Machine-learning estimates, not calculations

polar orthorhombic HfO2, Mn_{i} migration, +2 charge state / ML-estimated HSE06 / migration barrier: 2.84 eV
alpha-quartz O2Si, defect pair of selenium incorporated on the oxygen sublattice and boron incorporated on the silicon sublattice / ML-HSE06 (remark: shallow levels aren't counted) / (+/0) defect level above the top of the valence band: 2.5 eV
4H-SiC (P63mc), Cl on Si's site next to Sn on Si's site / ML-HSE06 / pairing energy for (Cl_{Si}-Sn_{Si})^+ from Cl_{Si}^+ + Sn_{Si}^0 (> 0 is attractive): 0.23 eV
m-O2Zr, defect pair of vanadium at an interstitial site and hafnium incorporated on the zirconium sublattice / ML-predicted HSE06 (remark: shallow levels aren't counted) / (3+/2+) defect level above the top of the valence band: 2.31 eV
corundum Al2O3, diffusion of the Br_{O}-V_{O} complex, +1 charge state / ML-r2SCAN / migration barrier: 4.61 eV
beta-Ga2O3, defect pair of nitrogen at an interstitial site and carbon incorporated on the oxygen sublattice / ML-estimated HSE06 / pairing energy for (C_{O}-N_{i})^3+ from C_{O}^2+ + N_{i}^+ (> 0 is attractive): 2.92 eV
hexagonal GaN, defect pair of potassium incorporated on the gallium sublattice and arsenic incorporated on the gallium sublattice / ML-estimated HSE06 (remark: shallow levels aren't counted) / (+/0) defect level above the top of the valence band: 0.74 eV
cubic AsGa, defect pair of copper incorporated on the gallium sublattice and calcium incorporated on the gallium sublattice / ML-predicted HSE06 (remark: shallow levels aren't counted) / (2−/3−) defect level above the top of the valence band: 0.9 eV